A fitted model's guesses for materials that may not exist (not calculations):

We ran ML-HSE06 on the (20-25) surface of Sr2Ru3O8 (space group R-3m) (from the bulk band edges) and found that its E$_{vac}$ − E$_{VBM}$ is 4.9 eV.

We ran ML-HSE06 on a Nb$_{2}$FeCa$_{2}$O$_{8}$(11$\bar{1}$) slab (space group C2/c, #15) (from the bulk band edges) and found that its E$_{vac}$ − E$_{VBM}$ is 4.4 eV.

We ran ML-r2SCAN on a Na$_{2}$Se$_{2}$O$_{7}$(001) slab (space group P$\bar{1}$, #2) (from the bulk band edges) and found that its E$_{vac}$ − E$_{VBM}$ is 8.0 eV.

When the (100) surface of Cs4CaIn4Ag2F20 (space group I-4) (from the bulk band edges) is calculated with ML-r2SCAN, the E$_{vac}$ − E$_{VBM}$ is 5.8 eV.